Neural-network predictions for materials that may not exist (not first-principles results)

ML-r²SCAN run on Nb2Pd3Cu (P4/mmm) finished: bulk modulus = 193 GPa
ML-r²SCAN run on TbRhGa (Pnma) finished: formation enthalpy = -1.0 eV atom⁻¹
ML-r2SCAN with HSE06 band edges run on trigonal CaAs2O6 (P-31m), Si_As, under the most favorable growth conditions for the defect (remark: further charges may be stable) finished: formation energy for E_F in the middle of the band gap = 1.1 eV
ML-r2SCAN+rVV10 run on a-Si80N20 (at.%, mass density 1.889 g cm⁻³) (remark: a learned potential made the glass) finished: per-atom formation energy = 0.0 eV atom⁻¹